Output of a DFT surrogate for known or invented materials (not first-principles results):

formula & symmetry & method & remark & maximum zone-center phonon frequency (no LO-TO splitting) [cm^-1] \\
\hline
spinel Y2ZnSe4 & - & ML-r²SCAN+rVV10 & without LO-TO splitting & 243 \\
Ba2Si3Se8 & P21 & ML-r2SCAN meta-GGA & without LO-TO splitting & 505 \\
Mg2SnS4 & P2/m & ML-r²SCAN+rVV10 & without LO-TO splitting & 353 \\
HgCu(CO3)F2 & Pbcm & ML-r2SCAN meta-GGA & without LO-TO splitting & 1505 \\
BaGd2O4 & Pnma & ML-r2SCAN meta-GGA & without LO-TO splitting & 561 \\
Sc3Ta12GaN24 & Pmc2_1 & ML-r2SCAN meta-GGA & without LO-TO splitting & 874 \\
BaSnSiO5 & C2/c & ML-HSE06 hybrid DFT & without LO-TO splitting & 969 \\
BaMn7O7F9 & P-1 & ML-r²SCAN+rVV10 & without LO-TO splitting & 728 \\
Cr2FeCo6Ir5 & Cm & ML-r2SCAN meta-GGA & without LO-TO splitting & 288 \\
Cs5OCl2F & Cmc2_1 & ML-r2SCAN meta-GGA & without LO-TO splitting & 304 \\
Ni6Mo2O13 & P-43m & ML-r²SCAN+U & without LO-TO splitting & 896 \\
Ca2Sn3B10O20 & P2/m & ML-r2SCAN meta-GGA & without LO-TO splitting & 1480 \\
Nd2MoTe4O14 & P-1 & ML-r²SCANh & without LO-TO splitting & 925 \\
TiH3C5O3S & P-1 & ML-r2SCAN meta-GGA & without LO-TO splitting & 3069 \\
TiMn2CrSbO10 & P42nm & ML-r²SCAN+U & without LO-TO splitting & 792 \\
Pb2Pd(VO4)2 & C2/m & ML-r2SCAN meta-GGA & without LO-TO splitting & 907 \\
ordered Ba0.75Sr0.25O & R3m & ML-r²SCAN0 & without LO-TO splitting & 404 \\
B2H14CN2O & Pca2_1 & ML-HSE06 hybrid DFT & without LO-TO splitting & 3530 \\
Pb2ScPaSe6 & P21/c & ML-DFT (PBEsol) & without LO-TO splitting & 240 \\
YSb3O6 & Ia-3 & ML-r²SCANh & without LO-TO splitting & 716 \\
Mg5Ti10Sn3Pb2O30 & Cm & ML-r²SCANh & without LO-TO splitting & 819 \\
Pr2Ag3BCl12 & Ima2 & ML-r2SCAN meta-GGA & without LO-TO splitting & 714 \\
ZnMnGa4O8 & F-43m & ML-r²SCAN+U & without LO-TO splitting & 686 \\
K3CoTe4 & Immm & ML-r²SCAN+U & without LO-TO splitting & 214 \\